Learned estimates of DFT results for materials that may not exist (not simulated directly).

With ML-RPBE, we obtain for the (311) surface of Mg2RhIr [Fm-3m] an energy of adsorption of CO (GGA-RPBE) of -2.33 eV.
Calculations on a (100)-oriented surface of cubic intermetallic Ta3Os [No. 223] with ML-BEEF-vdW, on RPBE's structures yield a S adsorption energy (BEEF-vdW) of -3.22 eV.
Calculations on a (101)-oriented surface of tetragonal sodium copper tantalum selenide NaCu2TaSe4 [No. 111] with an ML model of the study of adsorption in HSE06+D4 (starting from r2SCAN's structures) yield an adsorption energy E_ads of CO calculated using HSE06 with the D4 dispersion correction of -1.13 eV.
Calculations on a (0001)-oriented surface of rhombohedral intermetallic Mo5Co2 [No. 166] with ML-r2SCAN yield a HCOO adsorption energy (r2SCAN) of -2.65 eV.